Estimated by a model fitted to DFT

When W(i) migration in β-gallium(III) oxide (C2/m) (3+ charge state) is calculated with ML-DFT (r2SCAN), the migration barrier is 1.43 eV.
When Cu at an interstitial site adjacent to Al-site Ge in sapphire (aluminum oxide) is calculated with surrogate hybrid DFT (HSE06), the association energy for Ge(Al)^- + Cu(i)^+ → (Ge(Al)-Cu(i))^0 (positive means attraction) is 1.21 eV.
When Ag(i) migration in α-quartz germania (P3_121) (neutral charge state) is calculated with estimated DFT (r2SCAN), the migration barrier is 0.2 eV.
When Mg on Si's site next to S on C's site in 4H-SiC (P63mc) is calculated with estimated hybrid DFT (HSE06), the association energy for neutral pair from neutral constituents (positive means attraction) is 6.18 eV.
We ran ML-hybrid DFT (HSE06) on S on N's site next to interstitial Si in β-Si3N4 (P63/m) (remark: shallow levels aren't counted) and found that its trap level Et − Ev (2−/3−) is 5.54 eV.
When H at an interstitial site adjacent to Hf-site C in HZO (HfZrO4) (Pc) (an ordered alloy) is calculated with surrogate hybrid DFT (HSE06) (remark: shallow levels aren't counted), the trap level Et − Ev (3−/5−) is 5.21 eV.
We ran surrogate hybrid DFT (HSE06) on substitutional Br adjacent to substitutional Ag in silicon (Si) and found that its association energy for p-type limit, EF = Ev (positive means attraction) is 1.55 eV.
We ran surrogate hybrid DFT (HSE06) on substitutional Zn adjacent to substitutional Fe in germanium (Ge) and found that its association energy for Fe(Ge)^0 + Zn(Ge)^2- → (Fe(Ge)-Zn(Ge))^2- (positive means attraction) is 0.1 eV.
We ran ML-DFT (r2SCAN) on Cu migration by the interstitial mechanism in Sc2O3 (Ia-3) (bixbyite, charge 0) and found that its migration barrier is 0.75 eV.
When Ge(i) migration in bulk 2H-tungsten disulphide (P6_3/mmc) (neutral charge state) is calculated with ML-hybrid DFT (HSE06), the migration barrier is 1.05 eV.
We ran ML-estimated hybrid DFT (HSE06) on Zr-site Na adjacent to Zr-site La in zircon (ZrSiO4) and found that its association energy for neutral pair from neutral constituents (positive means attraction) is 0.64 eV.
We ran ML-predicted hybrid DFT (HSE06) on F at an interstitial site adjacent to Zn-site Be in zinc(II) oxide (ZnO) (remark: shallow levels aren't counted) and found that its trap level Et − Ev (+/0) is 0.38 eV.